# Estimates from a network trained on simulations for real and hypothetical materials (not calculations)

When AgInTe2(001) covered by TaB2(10-12) is calculated with ML-r2SCAN+rVV10 with HSE06 band edges (remark: this method failed a lab check), the Ec − EF at the interface is 0.42 eV. We ran ML-r2SCAN+rVV10 with HSE06 band edges on t-HfO2(001) covered by LuIr2(111), coincidence cell 2 (remark: this method failed a lab check) and found that its Ec − EF at the interface is 1.77 eV. When La2O2Se(0001) covered by SrPd5(10-10) is calculated with ML-r2SCAN+rVV10 with HSE06 band edges (remark: this method failed a lab check), the Ec − EF at the interface is 2.03 eV. We ran ML-r2SCAN+rVV10 with HSE06 band edges on P4/mmm TaRu(110) on I-42m Cu2HgGeS4(103) (remark: this method failed a lab check) and found that its Ec − EF at the interface is 0.38 eV. When Ag2BaSnS4(001) covered by Ti2O3(0001), coincidence cell 2 is calculated with ML-r2SCAN+rVV10 with HSE06 band edges (remark: this method failed a lab check), the Ec − EF at the interface is 0.41 eV. We ran ML-r2SCAN+rVV10 with HSE06 band edges on La4O4Se3(110) covered by MoP(10-10) (remark: this method failed a lab check) and found that its Ec − EF at the interface is 0.83 eV. When ZrGeO4(001) covered by NbAs(001) is calculated with ML-r2SCAN+rVV10 with HSE06 band edges (remark: this method failed a lab check), the Ec − EF at the interface is 1.22 eV. When RuAs2(010) covered by LuMg(110) is calculated with ML-r2SCAN+rVV10 with HSE06 band edges (remark: this method failed a lab check), the Ec − EF at the interface is 0.01 eV. When R-3m Sb(01-15) on P213 FeSi(100) is calculated with ML-r2SCAN+rVV10 with HSE06 band edges (remark: this method failed a lab check), the Ec − EF at the interface is 0.77 eV. We ran ML-r2SCAN+rVV10 with HSE06 band edges on CaAl4O7(11-1) covered by CuAl2(211) (remark: this method failed a lab check) and found that its Ec − EF at the interface is 1.69 eV. We ran ML-r2SCAN+rVV10 with HSE06 band edges on Dy2O3(110) covered by PdTe2(0001) (remark: this method failed a lab check; 4f levels left out) and found that its Ec − EF at the interface is 3.23 eV. When Fd-3m LaNi2(110) on Pmc21 AlGaN2(010) [wurtzite (10-10)] is calculated with ML-r2SCAN+rVV10 with HSE06 band edges (remark: this method failed a lab check), the Ec − EF at the interface is 1.91 eV. When I4/m Hf5Te4(110) on Pnma Sr2Ge(010) is calculated with ML-r2SCAN+rVV10 with HSE06 band edges (remark: this method failed a lab check), the Ec − EF at the interface is 0.45 eV. When AlInP2(112) [zincblende (110)] covered by TaAs(103) is calculated with ML-r2SCAN+rVV10 with HSE06 band edges (remark: this method failed a lab check), the Ec − EF at the interface is 0.97 eV. We ran ML-r2SCAN+rVV10 with HSE06 band edges on AlF3(01-12) covered by LaRh2(111) (remark: this method failed a lab check) and found that its Ec − EF at the interface is 2.28 eV. We ran ML-r2SCAN+rVV10 with HSE06 band edges on LaCuO2(01-12) covered by Pt3Ge2(100) (remark: this method failed a lab check) and found that its Ec − EF at the interface is 1.84 eV. When KMgF3(100) covered by Ta4N5(100) is calculated with ML-r2SCAN+rVV10 with HSE06 band edges (remark: this method failed a lab check), the Ec − EF at the interface is 2.81 eV. When Bi2O2Te(101) covered by Au(111) is calculated with ML-r2SCAN+rVV10 with HSE06 band edges (remark: this method failed a lab check), the Ec − EF at the interface is -0.23 eV. When CaCO3(10-14) covered by NbIr(110) is calculated with ML-r2SCAN+rVV10 with HSE06 band edges (remark: this method failed a lab check), the Ec − EF at the interface is 2.81 eV. When P42/mnm IrO2(110) on P-3m1 Er2O2S(01-11) is calculated with ML-r2SCAN+rVV10 with HSE06 band edges (remark: this method failed a lab check; 4f levels left out), the Ec − EF at the interface is 2.93 eV. We ran ML-r2SCAN+rVV10 with HSE06 band edges on HfS2(0001) covered by YIr2(110) (remark: this method failed a lab check) and found that its Ec − EF at the interface is 0.26 eV. We ran ML-r2SCAN+rVV10 with HSE06 band edges on Bi2Te3(0001) covered by TaSe3(001) (remark: this method failed a lab check) and found that its Ec − EF at the interface is -0.04 eV. When Bi2Te2Se(0001) covered by NbP(101) is calculated with ML-r2SCAN+rVV10 with HSE06 band edges (remark: this method failed a lab check), the Ec − EF at the interface is -0.64 eV. We ran ML-r2SCAN+rVV10 with HSE06 band edges on Cmcm CrB(010) on Fm-3m NaCl(110) (remark: this method failed a lab check) and found that its Ec − EF at the interface is 1.61 eV. We ran ML-r2SCAN+rVV10 with HSE06 band edges on Fd-3m YPt2(110) on I-42m Cu2HgSiTe4(001) (remark: this method failed a lab check) and found that its Ec − EF at the interface is 0.34 eV. We ran ML-r2SCAN+rVV10 with HSE06 band edges on ferroelectric orthorhombic HfO2(100) covered by Pd5B2(100), coincidence cell 2 (remark: this method failed a lab check) and found that its Ec − EF at the interface is 1.84 eV. We ran ML-r2SCAN+rVV10 with HSE06 band edges on Bi2Se3(0001) covered by Ta(100) (remark: this method failed a lab check) and found that its Ec − EF at the interface is -0.48 eV. When cubic GeTe(100) covered by TiAlN2(001) [rock salt (100)] is calculated with ML-r2SCAN+rVV10 with HSE06 band edges (remark: this method failed a lab check), the Ec − EF at the interface is -0.02 eV. We ran ML-r2SCAN+rVV10 with HSE06 band edges on BaCu2O2(001) covered by FePt(001) (remark: this method failed a lab check) and found that its Ec − EF at the interface is 0.67 eV. When In2O3(100) covered by ErMg(110) is calculated with ML-r2SCAN+rVV10 with HSE06 band edges (remark: this method failed a lab check; 4f levels left out), the Ec − EF at the interface is -0.66 eV. We ran ML-r2SCAN+rVV10 with HSE06 band edges on Ca3BiN(100) covered by ScAs(100) (remark: this method failed a lab check) and found that its Ec − EF at the interface is 1.01 eV. When DyCl3(001) covered by Tm(0001) is calculated with ML-r2SCAN+rVV10 with HSE06 band edges (remark: this method failed a lab check; 4f levels left out), the Ec − EF at the interface is 0.35 eV.